Rough figures, taken from calculations and perturbed at random.

As for migration of the Cr interstitial in tetragonal strontium titanium trioxide (I4/mcm, 2+ charge state, unpaired electrons: 4) (remark: The search reached its limit of time before it had tried every likely hop, so a lower path is likelier than usual; The lowest form's or the saddle's largest moves, in the smaller cell and then in HSE06, add up to over 0.8 Å, so HSE06's value is less sure), the migration barrier for 3D percolation with approximate HSE06 comes out at about 1.61 eV.
The E_b for neutral pair from neutral constituents (positive = bound) obtained with approximate HSE06 for the Al-N pair (AlTi–NO) in anatase titanium(IV) oxide (remark: the host may rearrange around Al_Ti–N_O(0)) is 0.96 eV.
Question: For the Zr-H pair (Zr_Hf–H_i) in hafnium(IV) oxide (HfO2) (Pca2_1), what is the E_b for Zr_Hf[0] + H_i[−] ⇌ (Zr_Hf-H_i)[−] (positive = bound) in approximate HSE06? Answer: 0.22 eV.
Note that the approximate r²SCAN migration barrier for 3D percolation for Fe migration by the interstitial mechanism in AlAs (F-43m, zinc-blende, charge 0, unpaired electrons: 2) is about 0.5 eV.
